an ML model of a learned potential predicts that a-MgO-SrO-GeO2 (32 mol% SrO and 22 mol% GeO2, balance MgO) has a density of 3.77 g/cm^3.

ML-r2SCAN+rVV10 gives Rb3AgCd2Br8 [#164] a mh of 3.02 m₀.

ML-HSE06 with spin–orbit coupling predicts that an InP/AlxGa1−xAs (x = 0.75) heterostructure grown on GaAs(110) (remark: this method failed a lab check) has a VBO (first layer − the second layer) of 0.18 eV.

ML-HSE06 with spin–orbit coupling predicts that a Ge/InxAl1−xP (x = 0.25) heterostructure grown on InP(001) (remark: this method failed a lab check) has a CBO (second layer − the first layer) of 0.23 eV.

ML-r²SCAN predicts that Fr3Ba4(GeO3)3F5 [#186] has a shear modulus G of 23.8 GPa.

ML-LDA gives a (10-10)-oriented surface of Nb2In7N [#187] a surface energy per unit area of 0.74 J/m^2.

ML-r²SCAN gives a (11-20)-oriented surface of silver hexafluorotitanate [#162] a surface energy per unit area of 0.26 J/m^2.

ML-r²SCAN gives Ni and Sb on each other's sites in Ti6NiSb2 [#189] (charge: 0) an energy cost of swapping two nearby atoms of 1.81 eV.